amorphous (SiO<sub>2</sub>)<sub>0.701</sub>(Al<sub>2</sub>O<sub>3</sub>)<sub>0.13</sub>(SrO)<sub>0.169</sub>
functional: ML-DFT-r2SCAN
remark: a learned potential made the glass
estimated energy gap including band tails: 4.50 eV

amorphous Ge<sub>62</sub>Se<sub>11</sub>S<sub>27</sub>
functional: ML-r²SCAN+D3
remark: a learned potential made the glass
estimated E<sub>g</sub> (without band tails): 1.34 eV